Surrogate-model predictions

compound; symmetry; case; functional; migration barrier [eV]
3C-SiC; F-43m; migration of the Mo_C–v_C pair, doubly negative; ML-HSE; 4.37
HfO2; P21/c; Cu migration by the interstitial mechanism, monoclinic, charge 0; estimated r²SCAN; 1.92
α-quartz GeO2; P3121; W interstitial migration, net charge 0; ML-r²SCAN; 1.6
CaF2; Fm-3m; S migration by the vacancy mechanism, fluorite-type, on F's site, paired with a vacancy of F, charge 0; ML-predicted HSE; 1.75